crystal	symmetry	system	theory	remark	result
Ti4IrB3C2	P-3m1	-	ML-DFT (r2SCAN)	-	modulus of rigidity (G) 180 GPa
tetragonal Ta2Ru	#129	(001) slab	ML-RPBE	-	ΔE_O (RPBE) -1.3 eV
Hf (0001)/monolayer arsenene contact	-	-	ML-r²SCAN+rVV10	-	unrelaxed work of separation W_sep 3.5 J m⁻²
Pd (111)/monolayer arsenene contact	-	-	ML-r²SCAN+rVV10 with HSE06 band edges	this method failed a lab check	Schottky barrier height for electrons 1.0 eV